Within ML-r2SCAN, SnCrS2 in R-3m is found to have an interband contribution to ε_2 at 0.5 eV of 5.2.
Within ML-r2SCAN, Zr₂MnFeSn in R3, #146 is found to have an interband contribution to ε_2 at 0.5 eV of 56.
Within ML-r2SCAN, Ca₃PaTa₃Si₂O in R3̄m, #166 is found to have an interband contribution to ε_2 at 0.5 eV of 32.7.
Within ML-r2SCAN, ThIn₂ in Fd3̄m, #227 is found to have an interband contribution to ε_2 at 0.5 eV of 75.
MnRhAl₂ in P4/mmm, #123 was studied in ML-r2SCAN, where its interband contribution to ε_2 at 0.5 eV equals 31.2.
Within ML-r2SCAN, MnVPd4O8 in Pm-3n is found to have an interband contribution to ε_2 at 0.5 eV of 18.1.
Within ML-r2SCAN, Ag₃Ga in Pmmn, #59 is found to have an interband contribution to ε_2 at 0.5 eV of 69.
Ag2NbCo3 in Cmmm was studied in ML-r2SCAN, where its interband contribution to ε_2 at 0.5 eV equals 42.8.
Ta₅Zn₄Ge in P4/mmm, #123 was studied in ML-r2SCAN, where its interband contribution to ε_2 at 0.5 eV equals 57.
HfZrSc in R3̄m, #166 was studied in ML-r2SCAN, where its interband contribution to ε_2 at 0.5 eV equals 65.
CaYPt₂Zn₂ in P3̄m1, #164 was studied in ML-r2SCAN, where its interband contribution to ε_2 at 0.5 eV equals 57.
Within ML-r2SCAN, CaRhAl5 in P4/mmm is found to have an interband contribution to ε_2 at 0.5 eV of 28.5.
Within ML-r2SCAN, Nb2Co in I4/mmm is found to have an interband contribution to ε_2 at 0.5 eV of 63.
Within ML-r2SCAN, Be₂RhSe₂S in C2/m, #12 is found to have an interband contribution to ε_2 at 0.5 eV of 16.2.
Ba₃Ag₃Zn in Cmcm, #63 was studied in ML-r2SCAN, where its interband contribution to ε_2 at 0.5 eV equals 70.
Within ML-r2SCAN, In4Si3Sb3Pt4Rh2 in P-1 is found to have an interband contribution to ε_2 at 0.5 eV of 55.
NiAl2Zn3 in P-3m1 was studied in ML-r2SCAN, where its interband contribution to ε_2 at 0.5 eV equals 63.
CuRhGe₂ in Cmcm, #63 was studied in ML-r2SCAN, where its interband contribution to ε_2 at 0.5 eV equals 42.1.
Within ML-r2SCAN, TiZrPtAu in I4̄3m, #217 is found to have an interband contribution to ε_2 at 0.5 eV of 90.
La3BeAl3Ge2 in P-62m was studied in ML-r2SCAN, where its interband contribution to ε_2 at 0.5 eV equals 26.6.
CaAg₃In₂ in C2/m, #12 was studied in ML-r2SCAN, where its interband contribution to ε_2 at 0.5 eV equals 95.
Within ML-r2SCAN, Ca₂V₂Ga₂Ni₆Sn in C2/c, #15 is found to have an interband contribution to ε_2 at 0.5 eV of 60.
Within ML-r2SCAN, InFe₉Sb₅As₂Pd₇ in C2, #5 is found to have an interband contribution to ε_2 at 0.5 eV of 59.
Ta₅Nb₈Si₁₀NiB in P3̄m1, #164 was studied in ML-r2SCAN, where its interband contribution to ε_2 at 0.5 eV equals 83.